formula  symmetry  method  Drude plasma energy ħΩ_p [eV]
Ga2InMg3  No. 123  ML-r2SCAN  9.20
Sn3AuPt4La2  No. 115  ML-r2SCAN  4.12
Mo3Cr  P4/nmm  ML-r2SCAN  5.53
Au2TiAs  Pmmn  ML-r2SCAN  3.44